Neural-network predictions (not first-principles results)

* hexagonal Fe₇Co₃CuRh₂ intermetallic (P6̄2m, hexagonal): ML-r2SCAN formation energy with spin-orbit coupling -0.03 eV/atom